# Values estimated by a neural network

KMgInCl6 (space group P-31c, #163) | ML-r²SCAN+rVV10 | hole eff. mass 12 m0
Be3Zn3Si2S9 (space group P1, #1) | ML-r²SCAN+rVV10 | hole eff. mass 1.1 m0
Al(NH3)PO4 (space group P-1, #2) | ML-r²SCAN+rVV10 | hole eff. mass 7 m0
KRbBaSrUSe6 (space group P-1) | ML-r²SCAN+rVV10 | hole eff. mass 2.6 m0
CuHgSCl (space group Pmma, #51) | ML-r²SCAN+rVV10 | hole eff. mass 1.9 m0
SiNbMoO4 (space group P42/m, #84) | ML-r²SCAN+U | hole eff. mass 2.5 m0
C17H20F2P4O3S (space group P1, #1) | ML-r²SCAN+rVV10 | hole eff. mass 12 m0
ScGaAsSeS2 (space group R3m, #160) | ML-HSE06 with spin-orbit coupling where it matters, averaged at 300 K, over all directions | average effective mass of holes with the HSE06 hybrid functional 0.6 m0
BaY6Si3Ga6O24F2 (space group P3m1, #156) | ML-r2SCAN meta-GGA | hole eff. mass 9 m0
Hg3AsSe4Br (space group P63mc, #186) | ML-r2SCAN meta-GGA | hole eff. mass 1.5 m0
Rb3MnBa2Br9 (space group P-3m1, #164) | ML-r²SCAN+U+rVV10 | hole eff. mass 4 m0
C26H42Ru4 (space group P-1) | ML-r²SCAN+rVV10 | hole eff. mass 18 m0
H2TeI4O14 (space group C2/c, #15) | ML-r2SCAN meta-GGA | hole eff. mass 4 m0
BiCu2AsS4 (space group Pmn21, #31) | ML-r²SCAN, averaged at 300 K, over all directions | direction-averaged hole mass 1.0 m0
SnHPO3 (space group I422) | ML-r²SCAN+rVV10, averaged at 300 K | direction-averaged hole mass 1.2 m0
KCdLuBr6 (space group P312, #149) | ML-r²SCAN+rVV10 | hole eff. mass 5 m0
Fr2VBr4F2 (space group R3c, #161) | ML-r²SCAN+U+rVV10 | hole eff. mass 5 m0
BeGa2GeAs4 (space group I-42m, #121) | ML-r²SCAN+rVV10 | hole eff. mass 0.3 m0
K2Ce2USnS8 (space group C2/m, #12) | ML-r²SCAN+rVV10 | hole eff. mass 8 m0
SrMg2Te3 (space group Pnnm, #58) | ML-HSE06 with spin-orbit coupling where it matters, averaged at 300 K, over all directions | average effective mass of holes with the HSE06 hybrid functional 0.6 m0
RbS2IO8 (space group Pnma) | ML-r2SCAN meta-GGA | hole eff. mass 10 m0
Ba6Mg2MnHfMo2O18 (space group Immm) | ML-r²SCAN+rVV10 | hole eff. mass 2.8 m0
Fr2KYI6 (space group Fm-3m, #225) | ML-r²SCAN+rVV10 | hole eff. mass 1.5 m0
Ag2TiBaS4 (space group Pmn21, #31) | ML-r2SCAN meta-GGA | hole eff. mass 1.0 m0